Neural-network predictions for materials that may not exist.

1. intermetallic Ti4Al3Ag9Au18 in Aea2: ML-r²SCAN ε_2 at 1.25 eV excluding the intraband (Drude) term 39.0
2. Cu2CdSiTe4(001) (I-42m) covered by YSi2(10-10) (P6/mmm): ML-r2SCAN+rVV10 with HSE06 band edges (remark: this method failed a lab check) E_F − E_v at the interface 0.50 eV
3. intermetallic Y3NiIn2Cu3 in P-62m: ML-r²SCAN minimum principal-axis bare plasma energy ħω_p,min 3.10 eV
4. Sr2H2ICl in P4mm: ML-r2SCAN+rVV10 energy separation between the two lowest conduction bands 0.72 eV